Estimates from a network trained on simulations for real and hypothetical materials:

| formula | space group | system | functional | remark | formation energy with the Fermi level at midgap [eV] |
|---|---|---|---|---|---|
| AuInZrSe3 | Cmcm | In on Au's site, in the growth that favours it most | ML-r2SCAN with HSE06 band edges | further charges may be stable | 0.91 |